Machine-learning estimates, not calculations

* Ta [Im-3m], C migration by the vacancy mechanism, bcc, on Ta's site, paired with a vacancy of Ta: ML-r²SCAN migration barrier 1.66 eV
* zincblende aluminium arsenide, arsenic-vacancy-assisted migration of arsenic-site bromine, q = +3: ML-r²SCAN migration barrier 2.5 eV
* bulk 2H-tungsten(IV) selenide, diffusion of interstitial bromine, q = +1: ML-predicted r²SCAN migration barrier 0.98 eV
* zincblende gallium(III) antimonide, diffusion of interstitial palladium, q = 0: ML-HSE06 migration barrier 0.29 eV
* NiSi [Pnma], Mo migration by the vacancy mechanism, orthorhombic, on Si's site, paired with a vacancy of Si: surrogate r²SCAN migration barrier 1.73 eV
* ZrSiO4 [I41/amd], Nb migration by the interstitial mechanism, zircon-type, charge +2: ML-r²SCAN migration barrier 0.58 eV
* diamond-cubic carbon, diffusion of interstitial chromium, q = +3: surrogate HSE06 migration barrier 2.27 eV
* θ-aluminum(III) oxide, oxygen-vacancy-assisted migration of oxygen-site iodine, q = +3: ML-predicted r²SCAN migration barrier 2.69 eV
* zincblende zinc monosulfide, diffusion of interstitial molybdenum, q = +3: estimated r²SCAN migration barrier 1.36 eV
* Y2O3 [Ia-3], Cd migration by the interstitial mechanism, bixbyite, charge +2: ML-predicted r²SCAN migration barrier 1.05 eV
* diamond-cubic germanium, diffusion of interstitial bismuth, q = +2: ML-estimated r²SCAN migration barrier 1.5 eV
* monoclinic zirconium(IV) oxide, diffusion of interstitial niobium, q = +2: ML-estimated HSE06 migration barrier 2.66 eV